Estimates for ideal, clean interfaces

[ML-r²SCAN+rVV10] cubic ScN (100) grown on tetragonal MgTa₂O₆ (100): work of separation W_sep = 0.75 J/m²
[ML-r²SCAN+rVV10] cubic LaSb (100) grown on cubic Na₂O (111) (remark: this method failed a lab check: work of separation): work of separation W_sep = 0.58 J/m²
[ML-r²SCAN+rVV10] cubic Mo (100) grown on tetragonal Ga₂AsP (001) [zincblende (100)] (remark: this method failed a lab check: work of separation): work of separation W_sep = 3.02 J/m²
[ML-r²SCAN+rVV10] tetragonal Sn (110) grown on tetragonal Nb₄O₅ (101): work of separation W_sep = 1.91 J/m²